Surrogate-model predictions

Formula, Functional, Remark, Interfacial work of separation [J/m2]
film of hexagonal Pt₂B(0001) on HfO₂(110) (Pca2₁), surrogate r2SCAN+rVV10, this method failed a lab check: work of separation, 1.59
film of hexagonal K₃As(0001) on orthorhombic ScAlN₂(100) [wurtzite (11-20)], surrogate r2SCAN+rVV10, -, 0.8
film of orthorhombic VB(111) on tetragonal TiSb₂(101), surrogate r2SCAN+rVV10, -, 2.57
film of hexagonal Os(10-11) on hexagonal BaAg₅(11-21), surrogate r2SCAN+rVV10, -, 2.93
film of hexagonal Hf₅Si₃(0001) on cubic NiSi₂(111), surrogate r2SCAN+rVV10, -, 3.35
CoAl(110) on ZrO2(210) (polar orthorhombic hafnia structure), surrogate r2SCAN+rVV10, this method failed a lab check: a work of adhesion's change between two substrates, 1.32
P4/mbm V3B2(100) on P4/mmm TiAlN2(001) [rock salt (100)], surrogate r2SCAN+rVV10, -, 4.27
film of rhombohedral LiPb(11-20) on orthorhombic CdP₂(100), surrogate r2SCAN+rVV10, this method failed a lab check: work of separation, 0.9
film of orthorhombic ZrPtGe(001) on cubic ZrRh₃(100), surrogate r2SCAN+rVV10, -, 4.35
film of orthorhombic SrHfO₃(101) on tetragonal Cu₂CdSnS₄(001), surrogate r2SCAN+rVV10, -, 0.88
CuAu(101) on ZrO2(100) (polar orthorhombic hafnia structure), surrogate r2SCAN+rVV10, this method failed a lab check: a work of adhesion's change between two substrates, 0.92
film of monoclinic MgMoO₄(110) on InSe(0001) (P6₃/mmc), surrogate r2SCAN+rVV10, -, 0.23
film of hexagonal Mo₂GaC(0001) on hexagonal Ti₃AlC₂(0001), surrogate r2SCAN+rVV10, -, 5.67
film of cubic LaRh₂(110) on orthorhombic BaSiN₂(010), surrogate r2SCAN+rVV10, this method failed a lab check: work of separation, 1.4
film of tetragonal FePd(101) on cubic MgPd(111), surrogate r2SCAN+rVV10, -, 2.87
Fd-3m SrPd2(100) on Pm-3m LaMg(110), surrogate r2SCAN+rVV10, -, 2.33
I4/mmm Y2BiO2(001) on Cmcm ScGe(111), surrogate r2SCAN+rVV10, -, 1.92
P6422 TaSi2(0001) on P-3m1 Tm2O2S(0001), surrogate r2SCAN+rVV10, this method failed a lab check: work of separation, 1.77
film of orthorhombic BeAl₂O₄(101) on monoclinic GdTaO₄(001), surrogate r2SCAN+rVV10, -, 2.38
film of orthorhombic Ti₂Se(010) on hexagonal Os(10-11), surrogate r2SCAN+rVV10, -, 4.62
film of trigonal ZrTe₂(0001) on hexagonal AlN(0001)B, surrogate r2SCAN+rVV10, this method failed a lab check: work of separation, 0.68
Fm-3m LaP(100) on Fm-3m BaO(100), surrogate r2SCAN+rVV10, -, 0.63
film of hexagonal MoTe₂(0001) on orthorhombic Ba₃P₄(010), surrogate r2SCAN+rVV10, -, 0.45
film of cubic V₃Sb(110) on trigonal SiO₂(10-11), surrogate r2SCAN+rVV10, this method failed a lab check: work of separation, 3.62